Crystal & Symmetry & Functional & Remark & Result \\
\hline
NiRh/a-ZrO2 & - & ML-DFT-r2SCAN & a learned potential made the glass & unrelaxed work of separation 1.92 J/m² \\
Si23H32O6 & P1 & ML-r2SCAN+rVV10 & - & hole mass 6.3 m_e \\
Ba8Pt2Ge & Cm & ML-DFT-r2SCAN & - & estimated band gap 0.00 eV \\
Ba6La2Fe4O15(010) slab & #9 & ML-DFT-r2SCAN & - & surface energy 0.87 J/m2 \\
amorphous Sr2Y2O5 on 4H-SiC & - & ML-r2SCAN with hybrid band edges & a learned potential made the glass; this method failed a lab check & electron barrier -0.39 eV \\
SrTi3GeO10 & #12 & ML-DFT-r2SCAN & - & mean electron mass 2.9 m_e \\
Ac2Hf2O7 & #19 & ML-DFT-HSE06 & - & estimated band gap 5.86 eV \\
Ta/AlAs(001) Schottky contact & - & ML-DFT-r2SCAN & - & interface energy 0.77 J/m² \\
a-P2O5–HfO2 (49.3 mol% P2O5, 50.7 mol% HfO2) & - & ML-r2SCAN with HSE06's shift & a learned potential made the glass; this method failed a lab check & estimated Tauc gap 6.53 eV \\
Nb5NiOs2(10-14) slab & #152 & ML-DFT-r2SCAN & - & work function 4.04 eV \\
Sr12BiSbAu10 & P-1 & ML-DFT-r2SCAN & - & energy of formation -0.86 eV/atom \\
amorphous As35Te50Si15 & - & ML-r2SCAN+D3 & a learned potential made the glass & estimated gap without tail states 1.18 eV \\